amorphous 26.4La₂O₃-16.4Ta₂O₅-32.9SrO-24.3SiO₂ (mol%)
functional: an ML model of a learned potential
density: 5.71 g/cm³